Properties predicted by machine learning (not calculations):

Compound  Functional  Remark  VBM of the first layer relative to the second layer [eV]
PbSnO3/LaScO3 heterojunction (substrate: BaZr0.75Sn0.25O3(001))  an ML model of a dielectric-dependent hybrid + SOC  this method failed a lab check  0.5
Pb0.5Sr0.5ZrO3/BaTiO3 heterojunction (substrate: LaGa0.25Sc0.75O3(001))  an ML model of a dielectric-dependent hybrid + SOC  this method failed a lab check  0.6
Ba0.5Sr0.5Zr0.25Ge0.75O3/SrTi0.25Hf0.75O3 heterojunction (substrate: Sr0.5Pb0.5SnO3(001))  an ML model of a dielectric-dependent hybrid + SOC  this method failed a lab check  0.4
β-AlGaO3/β-Al0.5In0.25Ga1.25O3 heterojunction (substrate: β-Al1.25In0.25Ga0.5O3(010))  an ML model of a dielectric-dependent hybrid + SOC  this method failed a lab check  -0.1